ML estimates for materials that may not exist

| Crystal | Space group | Functional | Electron band mass [m0] |
|---|---|---|---|
| Ca2CdBiP | Cmc21 | ML-r²SCAN+rVV10 | 0.235 |